Values estimated by a neural network:

With ML-r²SCAN+rVV10, we obtain for glassy Hf–Mg–Ge–O (23.6 at.% Hf, 9.1 at.% Mg, 3.6 at.% Ge and 63.6 at.% O) (remark: a learned potential made the glass) a per-atom formation energy of -3.38 eV per atom. Calculations on PaTa8V7O40 (space group Cm, monoclinic) with ML-r²SCAN and HSE06 yield a static dielectric constant ε0 of 26.4. Calculations on amorphous Hf82Sc18 oxynitride with 50% N with ML-r²SCAN+rVV10 (remark: a learned potential made the glass) yield a per-atom formation energy of -2.72 eV per atom. Calculations on Ba3Si4As6 (space group P2_1/m, monoclinic) (300 K) with ML-r²SCAN+rVV10 yield a lattice thermal conductivity κl in the absence of isotopic disorder of 1.02 W/m·K. With ML-r²SCAN+rVV10, we obtain for amorphous Si64Zn18In10Mg8 oxide (remark: a learned potential made the glass) a Young's modulus of 73 GPa. Calculations on amorphous W46Sr45P4Ta5 oxide with ML-r²SCAN+rVV10 (remark: a learned potential made the glass) yield a per-atom formation energy of -2.79 eV per atom. With an ML model of a dielectric-dependent hybrid+SOC, we obtain for PbHf0.25Ti0.75O3/K0.5Ag0.5NbO3 on KNbO3(001) (remark: this method failed a lab check) a valence band offset Ev(PbHf0.25Ti0.75O3) − Ev(K0.5Ag0.5NbO3) of 0.57 eV. Calculations on Li2CuPSe4 (space group I-4, tetragonal) with ML-DFT (r2SCAN) yield a predicted band gap Eg of 1.48 eV.